These notes report only estimates from a machine-learned model of what the named methods would give, not calculations or measurements. Some random noise has been added.

The surrogate HSE06 hybrid DFT data give the complex binding energy for neutral defects (positive if bound) for the Mg-Mg pair (Mg_Si–Mg_Si) in silicon-I as 1.3 eV.
The surrogate HSE06 hybrid DFT number for the binding energy (positive if they attract) (between neutral defects) of the complex formed by scandium in an interstitial position and substitutional titanium in diamond cubic Si (No. 227) is 1.4 eV.
In the case of the NGaV complex in diamond cubic silicon (Fd-3m), the total binding energy (neutral cluster relative to all its separate neutral parts, positive if bound) from surrogate HSE06 hybrid DFT is 3.6 eV.
In the case of As$_\text{Ge}$–Cl$_\text{i}$ in Ge, the E$_b$ (neutral pair from neutral constituents, isolated defects minus complex) from surrogate HSE06 hybrid DFT is about 0.9 eV.
Within surrogate HSE06 hybrid DFT, the incremental interstitial binding energy for a single nitrogen interstitial attached to a cluster of three Te substituted next to a vacancy in germanium (remark: all defects neutral) comes to 1.32 eV.
The surrogate HSE06 hybrid DFT data give the pairing energy for neutral pair from neutral constituents (positive means attraction) for the hafnium–copper complex (Hf_Si–Cuᵢ) in zincblende Si₀.₅Ge₀.₅ (ordered alloy structure) as 2.1 eV.
The surrogate HSE06 hybrid DFT result for the cluster binding energy (isolated neutral vacancy and dopants minus the neutral cluster) of a dopant-vacancy complex of composition C2Sb2V in diamond-cubic Ge (Fd-3m) is 3.8 eV.
Note that the surrogate HSE06 hybrid DFT pair binding energy (positive if bound) for neutral defects for Zr on Ge's site next to interstitial Li in diamond-cubic Ge (Fd-3m) is 1.3 eV.
The predicted pair binding energy for neutral pair from neutral constituents (energy released on pairing) for the B_Ge-Cr_Ge associate in zinc-blende SiGe (ordered alloy), using surrogate HSE06 hybrid DFT, is 0.3 eV.
Within surrogate HSE06 hybrid DFT, the interstitial trapping energy for interstitial hydrogen added to the dopant-decorated vacancy Sn4V in diamond-cubic Ge (remark: all defects neutral) comes to 1.4 eV.
Next is Fe on Ge's site next to Li on Ge's site in diamond-cubic Ge (Fd-3m), where surrogate HSE06 hybrid DFT puts the pairing energy (positive = bound) for neutral pair from neutral constituents at 1.1 eV.
In the case of interstitial Al next to interstitial Mo in diamond-cubic Ge (Fd-3m), the binding energy (positive if they attract) (between neutral defects) from surrogate HSE06 hybrid DFT is 1.21 eV.
For the E_bind (positive means attraction) for neutral pair from neutral constituents for Nb on Ge's site next to interstitial Sc in zinc-blende SiGe (F-43m, an ordered alloy), the surrogate HSE06 hybrid DFT value is 1.7 eV.
Entry for a nearest-neighbor Au_{Si}–Nb_{i} pair in elemental silicon-I: surrogate HSE06 hybrid DFT binding energy for neutral pair from neutral constituents (energy cost of separating the pair) = 2.0 eV.
Note on titanium at an interstitial site held at a complex of one vacancy and two Sb on adjoining lattice sites in diamond-cubic Ge (Fd-3m) (remark: all defects neutral): incremental interstitial binding energy with surrogate HSE06 hybrid DFT is 2.3 eV.
With the surrogate HSE06 hybrid DFT functional, the binding energy (positive if they attract) (between neutral defects) for O on Ge's site next to interstitial Ni in diamond-cubic Ge (Fd-3m) works out to 1.64 eV.
The predicted cumulative binding energy for a single SSn3V defect in diamond-cubic germanium (Fd-3m) (remark: all defects neutral), using surrogate HSE06 hybrid DFT, is 3.5 eV.
The entry for a Sb dopant on a Si site complexed with a Re dopant on a Ge site (Sb_{Si}–Re_{Ge}) in zinc blende Si0.5Ge0.5 (ordered mixed crystal) records the surrogate HSE06 hybrid DFT binding energy for neutral defects (isolated defects minus complex) as 1.6 eV.
